{"formula": "RbNpO3", "sg": "Pm-3m", "case": "neutral O vacancy, O-rich", "xc": "ML-r2SCAN meta-GGA", "E_form [eV]": 4.59}
{"formula": "In4Se3S", "sg": "Cm", "case": "In vacancy", "xc": "ML-HSE06 hybrid DFT", "remark": "further charges may be stable", "trap level Et − Ev (0/-) [eV]": 0.27}
{"formula": "CaY2TiN4", "sg": "Cmcm", "xc": "ML-r2SCAN meta-GGA", "mh [m0]": 1.09}
{"formula": "Zr2Ni3", "sg": "Cmcm", "xc": "ML-r2SCAN meta-GGA", "K0 [GPa]": 157}
{"formula": "Ta in W at 550 K", "xc": "ML-r2SCAN meta-GGA", "grain boundary segregation free energy [eV]": -0.22}
{"formula": "amorphous MgSiAsSe (atomic ratio Mg:Si:As:Se = 6:13:39:42)", "xc": "ML-r2SCAN+rVV10", "remark": "a learned potential made the glass", "Young's modulus E [GPa]": 19.4}
{"formula": "osmium contact on 4H-SiC(000-1)", "xc": "ML-r2SCAN with HSE06 band edges", "remark": "this method failed a lab check", "φBn [eV]": 1.13}
{"formula": "Ti3Ge", "sg": "Amm2", "case": "(0 1 1) face", "xc": "ML-r2SCAN+rVV10", "electron work function [eV]": 3.92}